Estimates for ideal, clean interfaces

formula & functional & remark & work of separation [J m-2] \\
\hline
TaN-terminated Ta₂N(112̄1)/Ce(111) interface & ML-r2SCAN+rVV10 & this method has passed no lab check, and failed one on pairs that react & 3.11 \\
RhSi(111) on a Cr₂AlC(0001) substrate & ML-r2SCAN+rVV10 & - & 4.49 \\
Ag(111) on an AuZn(111) substrate & ML-r2SCAN+rVV10 & - & 2.07 \\
YbIn(110) on a LaZn₅(0001) substrate & ML-r2SCAN+rVV10 & - & 2.31 \\
CuAl₂(101) on a TaIr₃(100) substrate & ML-r2SCAN+rVV10 & - & 5.03 \\
Nb₂Se₃(101̄) on a NiMnSb(110) substrate & ML-r2SCAN+rVV10 & - & 1.01 \\
Fm-3m CoSi2(111) on I-42d ZnCN2(110) & ML-r2SCAN+rVV10 & this method failed a lab check: work of separation & 0.79 \\
TiB₂(0001) on an Ir(111) substrate & ML-r2SCAN+rVV10 & - & 6.64 \\
Pm-3m NiAl(110) on I4/mmm Pr2O2Te(101) & ML-r2SCAN+rVV10 & this method failed a lab check: work of separation & 0.86 \\
V₂GaC(101̄0) on a GdSb(100) substrate & ML-r2SCAN+rVV10 & - & 1.66 \\
ScVO₄(110) on an AlN(101̄0) substrate & ML-r2SCAN+rVV10 & - & 2.05 \\
tetragonal PbTiO₃(100) on an Ag₃AsSe₃(112̄0) substrate & ML-r2SCAN+rVV10 & - & 0.5 \\
tetragonal PbTiO₃(100) on a SrBi₂O₄(100) substrate & ML-r2SCAN+rVV10 & - & 0.65 \\
P63/mcm Zr5Si3(10-11) on Im-3m Ta(110) & ML-r2SCAN+rVV10 & - & 3.81 \\
PtP₂(110) on a CuAlS₂(101) substrate & ML-r2SCAN+rVV10 & - & 1.24 \\
R-3m Ti5Al2C3(0001) on R-3m CuRhO2(11-20) & ML-r2SCAN+rVV10 & this method failed a lab check: work of separation & 5.02 \\